Surrogate-model predictions for materials that may not exist (not calculations).

V$_5$CuSb$_3$ (No. 193), paired Cu-on-Sb and Sb-on-Cu antisites, charge: 0; ML-DFT-r2SCAN; energy to exchange two nearby atoms: 1.59 eV
ThPt$_2$ (No. 63), paired Pt-on-Th and Th-on-Pt antisites, charge: 0; ML-DFT-r2SCAN; energy to exchange two nearby atoms: 3.82 eV